ML-r2SCAN+U gives Na3Mn4V4AgO16 (P-1) a C33 of 125 GPa.